Surrogate-model predictions

At the estimated r2SCAN+rVV10 level, a cubic BeSe(110)/rhombohedral Bi2Se3(0001) stack shows a work of separation of 0.21 J/m².
According to estimated r2SCAN+rVV10, an orthorhombic YGe(111)/cubic Ca3SnO(110) stack (remark: this method failed a lab check: work of separation) has a work of separation of 0.99 J/m².
At the estimated r2SCAN+rVV10 level, P-6m2 MoC(10-10) on Pm-3n Mo3Si(110) shows a work of separation of 4.95 J/m².
At the estimated r2SCAN+rVV10 level, Fm-3m Fe3Al(100) on P6/mmm TaB2(10-12) shows a work of separation of 5.04 J/m².
According to estimated r2SCAN+rVV10, a fluorite-type PrH2(111)/CrB-type TaB(010) stack has a work of separation of 3.07 J/m².
According to estimated r2SCAN+rVV10, a tetragonal WSi2(001)/cubic HoTe(100) stack has a work of separation of 1.78 J/m².
At the estimated r2SCAN+rVV10 level, a Pb(001)/polar orthorhombic hafnia-type ZrO2(210) stack (remark: this method failed a lab check: a work of adhesion's change between two substrates) shows a work of separation of 0.54 J/m².
According to estimated r2SCAN+rVV10, an anti-ThCr2Si2-type Gd2BiO2(001)/tetragonal CoPt(001) stack has a work of separation of 3.64 J/m².
At the estimated r2SCAN+rVV10 level, a Rh(001)/Ta-terminated tungsten carbide-type TaN(10−11) stack (remark: this method has passed no lab check, and failed one on pairs that react) shows a work of separation of 5.37 J/m².
According to estimated r2SCAN+rVV10, an α-CdP2(010)/cubic Cs2PbCl6(100) stack has a work of separation of 0.55 J/m².
At the estimated r2SCAN+rVV10 level, a ferroelectric orthorhombic HfO2(110)/sillenite Bi12SiO20(110) stack shows a work of separation of 1.78 J/m².
According to estimated r2SCAN+rVV10, a cubic TaN(100)/monoclinic TaSe3(10-2) stack has a work of separation of 1.42 J/m².
At the estimated r2SCAN+rVV10 level, I4/mcm Pt3Ge(211) on C2/m Sc2Si2O7(110) (remark: this method failed a lab check: work of separation) shows a work of separation of 0.84 J/m².
At the estimated r2SCAN+rVV10 level, a cubic SrMg(111)/tetragonal Pd4Se(100) stack shows a work of separation of 3.5 J/m².
According to estimated r2SCAN+rVV10, a cubic TbHg(111)/rhombohedral ZnTiO3(0001) stack (remark: this method failed a lab check: work of separation) has a work of separation of 2.81 J/m².
At the estimated r2SCAN+rVV10 level, a cubic Ba3SnO(100)/hexagonal SrAgP(10-10) stack (remark: this method failed a lab check: work of separation) shows a work of separation of 0.95 J/m².
At the estimated r2SCAN+rVV10 level, an orthorhombic Ta5B6(010)/tetragonal MoSi2(001) stack shows a work of separation of 4.09 J/m².
According to estimated r2SCAN+rVV10, a monoclinic Pt6Si5(001)/Chevrel-phase Mo3Te4(10-11) stack has a work of separation of 1.27 J/m².
At the estimated r2SCAN+rVV10 level, Cmcm NiB(110) on Fm-3m NaI(100) (remark: this method failed a lab check: work of separation) shows a work of separation of 0.63 J/m².
According to estimated r2SCAN+rVV10, an orthorhombic NiGe(001)/half-Heusler YPtSb(100) stack (remark: this method failed a lab check: work of separation) has a work of separation of 1.96 J/m².
According to estimated r2SCAN+rVV10, a cubic LaH2(111)/fcc Au(100) stack has a work of separation of 2.43 J/m².
At the estimated r2SCAN+rVV10 level, a cubic ScAl3(111)/monoclinic Ta2O5(100) stack (remark: this method failed a lab check: work of separation) shows a work of separation of 1.43 J/m².
According to estimated r2SCAN+rVV10, I4/m Ti5Te4(110) on Im-3m Ta(110) has a work of separation of 2.27 J/m².
At the estimated r2SCAN+rVV10 level, a CuZn(110)/Sc2O3(110) stack (remark: this method failed a lab check: a work of adhesion's change between two substrates) shows a work of separation of 0.94 J/m².
At the estimated r2SCAN+rVV10 level, Fm-3m Al(100) on Pm-3m Ca3PN(110) (remark: this method failed a lab check: work of separation) shows a work of separation of 1.1 J/m².
According to estimated r2SCAN+rVV10, a Heusler Co2FeGa(111)/trigonal Pr2O3(0001) stack (remark: this method failed a lab check: work of separation) has a work of separation of 2.24 J/m².
At the estimated r2SCAN+rVV10 level, a spinel Co3O4(100)/Ruddlesden-Popper Ca3Ti2O7(100) stack shows a work of separation of 2.23 J/m².
At the estimated r2SCAN+rVV10 level, a trigonal SrZn2As2(0001)/trigonal CaCd2P2(0001) stack shows a work of separation of 1.34 J/m².
At the estimated r2SCAN+rVV10 level, a Fe(110)/PtSi(210) stack (remark: this method has passed no lab check, and failed one on pairs that react) shows a work of separation of 3.08 J/m².
At the estimated r2SCAN+rVV10 level, a L12 CuAu3(111)/trigonal HfSe2(0001) stack (remark: this method failed a lab check: work of separation) shows a work of separation of 0.65 J/m².
According to estimated r2SCAN+rVV10, a hexagonal Ru(10-11)/orthorhombic antiperovskite Ba3GeO(010) stack (remark: this method failed a lab check: work of separation) has a work of separation of 1.36 J/m².
At the estimated r2SCAN+rVV10 level, an orthorhombic CrB(010)/cubic YIr2(110) stack shows a work of separation of 4.45 J/m².